Machine-learning estimates, not calculations

When interstitial W diffusion in silicon (Fd-3m) (diamond-cubic, q=+1) is calculated with estimated HSE06 hybrid DFT, the migration barrier is 1.66 eV.

We ran ML-predicted r2SCAN meta-GGA on vacancy-mediated Sb diffusion on the Zn sublattice in zinc(II) selenide (F-43m) (zinc-blende, q=-1) and found that its migration barrier is 1.59 eV.

We ran estimated r2SCAN meta-GGA on Mo migration by the interstitial mechanism in CdTe (F-43m) (zinc-blende, charge +3) and found that its migration barrier is 1.16 eV.

When interstitial Te diffusion in germanium (Fd-3m) (diamond-cubic, q=0) is calculated with ML-r2SCAN meta-GGA, the migration barrier is 1.3 eV.

When S migration by the interstitial mechanism in HfSiO4 (I41/amd) (zircon-type, charge 0) is calculated with ML-r2SCAN meta-GGA, the migration barrier is 0.5 eV.

When vacancy-mediated I diffusion on the N sublattice in gallium(III) nitride (P6_3mc) (wurtzite, q=+1) is calculated with ML-predicted r2SCAN meta-GGA, the migration barrier is 4.42 eV.

When interstitial N diffusion in hafnia (P2_1/c) (monoclinic, q=-3) is calculated with surrogate r2SCAN meta-GGA, the migration barrier is 2.32 eV.

We ran estimated HSE06 hybrid DFT on interstitial vanadium diffusion in silicon dioxide (P3_221) (α-quartz, q=0) and found that its migration barrier is 0.83 eV.

We ran ML-r2SCAN meta-GGA on interstitial Sb diffusion in aluminum oxide (R-3c) (corundum, q=+1) and found that its migration barrier is 2.01 eV.

We ran ML-predicted r2SCAN meta-GGA on interstitial Ta diffusion in tungsten diselenide (P6_3/mmc) (bulk 2H, q=+1) and found that its migration barrier is 1.63 eV.

When interstitial Cu diffusion in HZO (Pc) (ordered ferroelectric, q=0) is calculated with ML-r2SCAN meta-GGA, the migration barrier is 1.02 eV.

When vacancy-mediated Li diffusion on the N sublattice in zirconium mononitride (Fm-3m) (rock-salt) is calculated with ML-estimated r2SCAN meta-GGA, the migration barrier is 3.34 eV.

When vacancy-mediated Sn diffusion on the Si sublattice in silicon carbide (F-43m) (3C, q=0) is calculated with estimated r2SCAN meta-GGA, the migration barrier is 5.66 eV.

When vacancy-mediated Lu diffusion on the Zn sublattice in zinc(II) oxide (P6_3mc) (wurtzite, q=-1) is calculated with surrogate r2SCAN meta-GGA, the migration barrier is 1.34 eV.

When interstitial Co diffusion in yttria (Ia-3) (bixbyite, q=+3) is calculated with ML-HSE06 hybrid DFT, the migration barrier is 1.63 eV.

When Cd migration by the vacancy mechanism in Sc2O3 (Ia-3) (bixbyite, on Sc's site, paired with a vacancy of Sc, charge -4) is calculated with ML-predicted r2SCAN meta-GGA, the migration barrier is 2.31 eV.

When interstitial Nb diffusion in zinc telluride (F-43m) (zinc-blende, q=+4) is calculated with ML-predicted HSE06 hybrid DFT, the migration barrier is 1.74 eV.

We ran estimated r2SCAN meta-GGA on N migration by the vacancy mechanism in ZrO2 (P42/nmc) (tetragonal, on O's site, paired with a vacancy of O, charge -1) and found that its migration barrier is 2.29 eV.

When Zr migration by the vacancy mechanism in AlAs (F-43m) (zinc-blende, on Al's site, paired with a vacancy of Al, charge -2) is calculated with ML-estimated r2SCAN meta-GGA, the migration barrier is 1.96 eV.

When interstitial H diffusion in indium(III) phosphide (F-43m) (zinc-blende, q=-1) is calculated with ML-r2SCAN meta-GGA, the migration barrier is 1.11 eV.

When As migration by the interstitial mechanism in CaF2 (Fm-3m) (fluorite-type, charge +1) is calculated with ML-estimated r2SCAN meta-GGA, the migration barrier is 1.21 eV.

When vacancy-mediated Ag diffusion on the Ta sublattice in tantalum monocarbide (Fm-3m) (rock-salt) is calculated with surrogate r2SCAN meta-GGA, the migration barrier is 4.42 eV.

We ran estimated r2SCAN meta-GGA on vacancy-mediated Cl diffusion on the O sublattice in indium(III) oxide (Ia-3) (bixbyite, q=+1) and found that its migration barrier is 2.65 eV.

When interstitial Hf diffusion in aluminum nitride (P6_3mc) (wurtzite, q=+4) is calculated with ML-predicted r2SCAN meta-GGA, the migration barrier is 1.91 eV.

When interstitial Zn diffusion in gallium(III) oxide (C2/m) (β-phase, q=0) is calculated with ML-estimated HSE06 hybrid DFT, the migration barrier is 0.47 eV.

We ran ML-estimated HSE06 hybrid DFT on B migration by the interstitial mechanism in GaP (F-43m) (zinc-blende, charge +3) and found that its migration barrier is 1.21 eV.

When La migration by the vacancy mechanism in YOF (R-3m) (rhombohedral, on Y's site, paired with a vacancy of Y, charge -3) is calculated with ML-predicted r2SCAN meta-GGA, the migration barrier is 3.16 eV.

We ran ML-predicted r2SCAN meta-GGA on interstitial Mo diffusion in stannic oxide (P4_2/mnm) (rutile, q=+2) and found that its migration barrier is 1.3 eV.

When interstitial Sb diffusion in germania (P4_2/mnm) (rutile, q=+3) is calculated with ML-predicted r2SCAN meta-GGA, the migration barrier is 1.82 eV.

When Ta migration by the interstitial mechanism in ZnS (F-43m) (zinc-blende, charge 0) is calculated with ML-r2SCAN meta-GGA, the migration barrier is 1.22 eV.

We ran estimated r2SCAN meta-GGA on vacancy-mediated C diffusion on the Cu sublattice in copper (Fm-3m) (fcc) and found that its migration barrier is 1.12 eV.

When interstitial Co diffusion in lithium tantalate (R3c) (rhombohedral, q=0) is calculated with estimated r2SCAN meta-GGA, the migration barrier is 0.75 eV.